C4H4As4Cl2 [P21/c] was studied in ML-r2SCAN+rVV10, where its spacing of the two lowest CBs equals 0.01 eV.